- Au(001)/S-terminated Ti2SC(0001) interface: ML-r2SCAN+rVV10 (remark: this method failed a lab check) work of separation W_sep 1.44 J/m^2
- Ru(0001)/Al2SiO5(001) interface: ML-r2SCAN+rVV10 (remark: this method failed a lab check) work of separation W_sep 1.12 J/m^2
- RuAl(110)/PbWO4(101) interface: ML-r2SCAN+rVV10 (remark: this method failed a lab check) work of separation W_sep 0.78 J/m^2
- AgMg(110)/Ti-terminated CaTiO3(010) interface: ML-r2SCAN+rVV10 (remark: this method failed a lab check) work of separation W_sep 1.21 J/m^2
- Ag(001) on B-ended Ta2B(001) (CuAl2 structure): ML-r2SCAN+rVV10 (remark: this method failed a lab check) work of separation W_sep 2.64 J/m^2
- V(110)/C-terminated WC(0001) interface: ML-r2SCAN+rVV10 (remark: this method failed a lab check) work of separation W_sep 6.59 J/m^2
- Mo(110)/AlN(11−20) interface: ML-r2SCAN+rVV10 (remark: this method failed a lab check) work of separation W_sep 2.63 J/m^2
- CoAl(110) on Y2SiO5(001) (X2 oxyorthosilicate structure): ML-r2SCAN+rVV10 (remark: this method failed a lab check) work of separation W_sep 1.09 J/m^2